# Properties predicted by machine learning for real and hypothetical materials

crystal; space group; case; theory; remark; result
BP (110)/RbCl (100) stack; -; -; ML-r2SCAN+rVV10; this method failed a lab check; interfacial work of separation 0.2 J/m2
a-Zn19.4Sn12.8Ga9.1O58.7; -; -; ML-r2SCAN+rVV10; a learned potential made the glass; ρ 5.9 g/cm^3
intermetallic Rh3InRu5(001); C2, No. 5; -; ML-RPBE; -; RPBE adsorption energy of H -0.2 eV
SnSe2; P-3m1; (0001) surface, from the bulk band edges; ML-HSE; -; ionization potential 6.5 eV
Er6In2Si (erbium indium silicide); R-3m, No. 166; -; ML-HSE; 4f levels left out; estimated band gap 0.0 eV
GeRuO5; P1, No. 1; -; ML-HSE; -; estimated band gap 1.6 eV
BaNb5O13 (barium niobium oxide); Pbcm, No. 57; -; ML-r²SCAN; -; shear modulus G 66 GPa
AlIrO4 (aluminum iridium oxide); Cmmm, No. 65; (100) surface plane; ML-r²SCAN; -; E_vac − EF 6.9 eV
SrIr2In3; Cmcm; -; ML-r²SCAN; -; bulk modulus 93 GPa
BaSi4Te9; P-6c2; neutral Ba vacancy, Ba-rich; ML-r²SCAN; -; E_f 5.7 eV
MgCd2Se2S; Cmc21; O on S's site, in the growth that favours it most; ML-r2SCAN+rVV10 with HSE06 band edges; further charges may be stable; formation energy with the Fermi level at midgap 1.3 eV
HfMn2Zn11FePd4(01-14); P3m1, No. 156; -; ML-r²SCAN; -; E_surf 1.4 J/m2
Ti3Ni5B2 (titanium nickel boride); P4/mbm, No. 127; -; ML-r2SCAN+D4; -; shear modulus G 81 GPa
Ti4Si6SeS; Amm2; (111) surface; ML-r²SCAN; -; E_vac − EF 4.4 eV
Ca3W2O9 (calcium tungsten oxide); P63/mmc, No. 194; at 300 K; ML-r²SCAN; -; κL (isotopically pure) 2.1 W/m·K
Ni3Pd5Pt3O19 (nickel palladium platinum oxide); P-1, No. 2; -; ML-r2SCAN+U; -; bulk modulus 165 GPa